This document contains no calculations or measurements, only machine-learned estimates of what each named method would give. Some random noise has been added.

This section concerns the W interstitial at the plane of contact between YTe and Si(111) (remark: an idealized interface), whose solute segregation energy (energy with the dopant at its preferred interface site less that with it in the semiconductor) in surrogate r2SCAN is -1.0 eV.
The defect binding energy (pair and separate parts all uncharged, positive means bound) for the Co-on-Ga substitution in the first coordination shell of the H_i defect in zinc-blende GaAs, according to surrogate HSE06, is 1.33 eV.
Here the relaxed separation energy per unit area for the Ag(111)/rock salt-type TaN(001) boundary decorated with 8.5e14 atoms/cm² of Cr (remark: not checked against measurements) is given by surrogate r2SCAN as 2.7 J/m².
Within the surrogate HSE06 approximation, the defect-pair binding energy for Cl substituting for O as a nearest neighbour of one La atom in place of a host Sc atom in bixbyite Sc2O3 (remark: all defects neutral) takes the value 1.0 eV.
Result for the 1NN complex of a single Be atom replacing Si with a single W interstitial in SiGe, ordered as zinc blende (the real alloy is random), surrogate HSE06 level, neutral binding energy (referenced to the two isolated neutral defects, positive if pairing is favoured): 1.76 eV.
When the interface between W(110) and NaF(001) (rock salt structure) containing 10.8 atoms of Al per square nanometre (remark: not checked against measurements) is treated with surrogate r2SCAN, the relaxed film-substrate work of separation is 0.48 J/m².
The surrogate HSE06 functional places the binding energy for one Co atom in place of a host Si atom immediately neighbouring Ag at a site normally held by Ge in SiGe (F-43m) (remark: all defects neutral) at 0.5 eV.
Applied to a single Nb interstitial at an interface site in the HfN (rock salt)/Si(111) stack (remark: an idealized interface), surrogate r2SCAN gives the interface segregation energy as -0.7 eV.
Within the surrogate r2SCAN approximation, the segregation energy for C on the Si sublattice in the interfacial region of TiIr/Si(110) (remark: an idealized interface) takes the value -0.64 eV.
The surrogate HSE06 data give the neutral-state binding energy for the Pt_i defect directly beside Au on the Si sublattice in SiGe (F-43m) as 1.69 eV.
